Estimates, from a fitted model

Each compound, then its ML-estimated longitudinal sound velocity v_L [km/sec]
La₂SeN | 4.7
ZnTiPd₂Si₂ | 5.8
Co₅Ge₃ (space group I4/mcm) | 5.5
CaEu₂Sb₂ (space group P3̄m1) | 3.5
Cd₂Ge₀.₃₈₆₁Sn₀.₀₀₃₉Ba₀.₆Bi₀.₀₁ | 3.1
half-Heusler ZrSnPt | 4.7
Mn2SiH2O5 | 6.2
Zr₁.₀₈₆₄Yb₀.₀₃₃₆Ir₀.₉₈Sb₀.₉ | 4.7